Estimates, from a fitted model

# ML-estimated average atomic volume [Å³]; ML-estimated energy of formation [eV/at.]; ML-estimated room-temperature thermal conductivity [W/(cm K)]; ML-estimated melting point [K]; ML-estimated Debye temperature [K]
Li2FeNO2F5: 11.41 -2.06 0.017 598 350
NaSe₂O₄NF₂: 14.85 -1.07 0.010 525 230
Rb₀.₀₅Na₀.₉₅Br: 27.5 -1.88 0.019 976 210
Na2FeH2Cl5O: 19.25 -1.42 0.013 532 240
Sr₂YGaZn₂O₇: 13.76 -2.74 0.027 1864 420
V₂C₃N₂Cl₅O₂F₅: 17.83 -1.33 0.014 414 190
Ge₅O(AsO₄)₆: 12.98 -1.63 0.11 1236 440
FeNiRh2 [P4/mmm]: 12.82 -0.12 0.68 1672 400
BaLa₂CdO₅: 16.57 -3.03 0.016 2004 330
Si₂S₂ClO₂: 21.3 -1.79 0.027 682 270
BO₄I: 12.89 -1.20 0.029 732 310
PrAgIn: 24.6 -0.48 0.10 1264 210
KSe₈Bi₅: 29.1 -0.44 0.0068 997 160
PdSbCo₂: 14.08 -0.15 0.18 1306 260
Rb₂Er₂Bi₂TeO₁₀ [P2₁/c]: 15.69 -2.19 0.009 1494 320
ZrP₁.₈S₀.₂: 17.13 -1.17 0.065 1771 490
SmMoO₄I: 18.80 -2.49 0.023 1496 250
Br₂Pd(SO₄)₂ [P1̄]: 16.67 -0.90 0.025 505 200
NbAg3O4 [P4122]: 14.14 -1.34 0.009 1139 210
K4P4I7Ta2O18: 21.0 -2.13 0.012 986 210
Sr₂MgB₁.₇La₀.₃O₆: 12.00 -3.21 0.022 1667 470
C₆H₄MnF: 10.90 -0.17 0.027 633 300
Ba₂VOF₆: 15.37 -3.68 0.010 1286 280
NaH₂SeNO₃ [P2₁/c]: 12.17 -0.94 0.012 574 300
Rb₅Sr₁₀Bi₁₀O₂₉: 18.91 -2.04 0.013 1336 240
KSi₃As₃: 25.2 -0.34 0.039 1043 250
CsBAl₂CF₁₂: 14.18 -3.22 0.015 588 290
Ni₃Mg₂B₆: 9.15 -0.31 0.29 1644 700
GaAgHg₂S₄: 23.2 -0.41 0.0063 1141 190
Ba3BiV2O9: 16.35 -2.75 0.012 1682 300
NbPbClO4: 16.18 -1.93 0.013 1130 250
Na₂GeAs₂: 25.2 -0.38 0.019 891 230